## YNiGeSi [Cmcm]
ML-r²SCAN results
net moment: 0.000 μB per atom

## TiPb3 [Pm-3m]
ML-r²SCAN results
vibrational free energy (50 K): 13.0 meV/atom

## BaAs8O21 [P-1], zirconium at the arsenic position
ML-r2SCAN, against HSE06's band edges results
defect's deepest level, from the nearer band edge: 1.36 eV

## HgBiPS [R3m], neutral P vacancy, P-rich
ML-r2SCAN+rVV10 results
change of net moment: 0.77 μB

## ScSi2Te3As [R32]
ML-r2SCAN+rVV10 results
elastic constant (C44): 8.2 GPa

## Ag4AlGe [Pmm2]
ML-r²SCAN results
absorption of a small sphere in water (400 to 700 nm): 14.3 μm²/μm³

## ScTiCuIn [F-43m]
ML-r²SCAN results
reflectance (550 nm): 42.3 %

## YP2Ge2 [P2/c]
ML-r²SCAN results
width of hyperbolic range: 0.156 eV

## Ca4SnTiO8 [Cmmm]
ML-r2SCAN+U shifted to the HSE06 gap results
estimated onset above band gap: 0.288 eV

## Mg5Nb2 [C2/c]
ML-r²SCAN results
hydrostatic bulk modulus: 65 GPa

## RaLaScZrO6 [Pmc21]
ML-HSE results
estimated least direct gap: 5.31 eV

## Cs3AlGa2Te6 [C2/c]
ML-r2SCAN+rVV10 shifted to the HSE06 gap results
refractive index at 589 nm: 2.57

## AgTeSF9 [P-1]
ML-r²SCAN results
strongest infrared line's intensity: 739 km/mol

## La2O3 [P21/c], at 300 K
ML-r²SCAN results
four phonon percent of heat carrying phonons scattering: 9.8

## hexagonal Pt2Si3(0001) on monoclinic Pt5Se4(001)
ML-r2SCAN+rVV10 results
contact potential: -1.01 eV

## TiNb6Cr2 [C2/m]
ML-r²SCAN results
interband ε2 (5 eV): 15.0

## TmZr3Zn6Au6 [R32]
ML-r²SCAN results
interband ε2 (3 eV): 12.2

## Cr7RuP16 [P-6m2]
ML-r²SCAN results
size of the spin polarisation at Fermi level: 9.3 %

## Sr2Mg6ZnIn [R-3m]
ML-r²SCAN results
absorption of a small sphere in water (700 to 1350 nm): 3.97 μm²/μm³

## ZrTaN2 [P63/mmc], neutral N vacancy
ML-r²SCAN results
change of the net moment by a vacancy: -0.001 μB

## Ag9Zn2Sn [P4/mmm]
ML-r²SCAN results
resistivity times mean free path along best axis: 10.8 ×10⁻¹⁶ Ω m²

## Na4Sr3As4 [Immm]
ML-r2SCAN+rVV10 results
interband ε2 (1 eV): 0.450

## GaOF [P3m1]
ML-r2SCAN+U+rVV10 results
gap slope with pressure: 42 meV/GPa

## RbRhO2N4 [C2/c]
ML-r2SCAN+SOC results
conduction spin splitting: 0.0 meV